Estimates for ideal, clean interfaces

We ran surrogate r2SCAN+rVV10 on Pm-3n Mo3Ga(110) on Pmmn Cu3Sn(100) and found that its separation work is 3.71 J/m².